Output of a DFT surrogate for known or invented materials

When NpLaBa5Se9S6 (space group No. 9) is calculated with ML-r2SCAN, the ΔHf is -1.71 eV atom⁻¹.